Estimated by a model fitted to DFT

| formula | functional | remark | work of separation [J/m^2] |
|---|---|---|---|
| C40 TaGe2(10-10) covered by AuCu3-type TmIn3(100) | ML-predicted r²SCAN+rVV10 | - | 2.34 |
| Ca(111) on top of TaB(111) | ML-predicted r²SCAN+rVV10 | this method has passed no lab check, and failed one on pairs that react | 2.41 |